# ML estimates for known or invented materials

1. MgCdTe₂ in P-4m2: ML-r2SCAN+rVV10 electron band mass 0.163 m_0
2. La2SnO4 in P21/c: ML-r2SCAN+rVV10 electron band mass 1.05 m_0
3. Ca₄GeTeCl₁₂ in C2/c: ML-r2SCAN+rVV10 electron band mass 4.4 m_0
4. RuV₄O₁₂ in P1: ML-r2SCAN+U electron band mass 4.0 m_0